Estimates for ideal, clean interfaces

## film of Bi2SiO5(100) on Ba3SiO5(110)
estimated r2SCAN+rVV10 results
work of separation per unit area: 1.78 J/m^2

## film of YNi2(111) on hexagonal C(0001)
estimated r2SCAN+rVV10 results
work of separation per unit area: 1.57 J/m^2